These calculated values have been blurred a little, so none is exact.

For a system consisting of Va_In-Sn_In in indium gallium zinc oxide (No. 10, an ordered alloy) (remark: Sn_In–v_In(+2) can rearrange into a lower defect; the host may rearrange around Sn_In–v_In(+2); a lower state of Sn_In–v_In(+2) may be missing; the host may rearrange around Sn_In–v_In(+1)), the approximate HSE06 transition level above valence band (+2/+1) is 0.77 eV.
The approximate HSE06 prediction for the transition level above valence band (-2/-3) of Va_Ge-Va_Ge in germanium-I is 0.6 eV.
The approximate HSE06 data give the transition level above valence band (0/-1) for Va_In-Zn_In in bixbyite indium sesquioxide (No. 206) (remark: the host may rearrange around Zn_In–v_In(0)) as about 1.95 eV.
Entry for Si_Ge-P_Ge in alpha-quartz germanium oxide (No. 152) (remark: P_Ge–Si_Ge(-1) has rearranged away from the named sites; the host may rearrange around P_Ge–Si_Ge(-1)): approximate r2SCAN transition level above valence band (+1/-1) = 4.31 eV.
Evaluating the transition level above valence band (+2/+1) for Li_Ga-B_Ga in wurtzite gallium(III) nitride (No. 186) (remark: the host may rearrange around B_Ga–Li_Ga(+2); the host may rearrange around B_Ga–Li_Ga(+1)) with approximate HSE06 gives -0.21 eV.
